Rough figures, taken from calculations and perturbed at random.

Method: approximate hybrid DFT (HSE06); property: binding energy of the complex (positive = bound) for neutral defects; structure: a pair made of a Ti-for-Mg substitution and a B-for-Mg substitution (Ti<sub>Mg</sub>–B<sub>Mg</sub>) in magnesium oxide (remark: B_Mg–Ti_Mg can rearrange into a lower defect); value: 0.4 eV.
Turning to a pair made of the W vacancy and a Ta-for-W substitution (V<sub>W</sub>–Ta<sub>W</sub>) in 2H-tungsten diselenide (P6<sub>3</sub>/mmc), the approximate hybrid DFT (HSE06) binding energy of the complex (positive = bound) for neutral defects amounts to 0.78 eV.
We report the approximate hybrid DFT (HSE06) binding energy of the complex (positive = bound) for neutral defects for a pair made of an interstitial Ni atom and a C substitutional (Ni<sub>i</sub>–C<sub>Si</sub>) in silicon as 0.2 eV.
Evaluating the E<sub>form</sub>(vacancy) for Cr migration by the vacancy mechanism in Nb (Im-3m, bcc, on Nb's site, paired with a vacancy of Nb) with approximate DFT (r2SCAN) gives 2.90 eV.
Checked the approximate DFT (r2SCAN) E<sub>mig</sub> for 3D diffusion for interstitial Ti (Ti<sub>i</sub>) diffusion in indium phosphide (+2 charge state, unpaired electrons: 2) and got about 1.37 eV.
Approximate hybrid DFT (HSE06) predicts the metastable (+3/+2) defect level below the bottom of the conduction band for N on O's site next to Sn on In's site in InGaZnO4 (P2/m, an ordered alloy) to be 2.30 eV.
Approximate hybrid DFT (HSE06) binding energy of the complex (positive = bound) for neutral defects for a pair made of an interstitial H atom and an Al substitutional (H<sub>i</sub>–Al<sub>C</sub>) in carbon (Fd-3m): about 3.15 eV.
The approximate DFT (r2SCAN) functional places the diffusional activation energy for diffusion of the Re<sub>Pt</sub>-V<sub>Pt</sub> complex in platinum at 3.6 eV.
